Predictions of a model fitted to DFT for known or invented materials (not first-principles results)

crystal & theory & valence offset (film less substrate) [eV] \\
\hline
Bi$_{2}$GeTe$_{4}$(0001) deposited on InSe(0001) [P$\bar{6}$m2] & ML-r²SCAN+rVV10 with HSE06 band edges & 0.47 \\
LiCl(100) deposited on monoclinic HfZrO$_{4}$(001) [ferroelectric hafnia (100)] & ML-r²SCAN+rVV10 with HSE06 band edges & -0.16 \\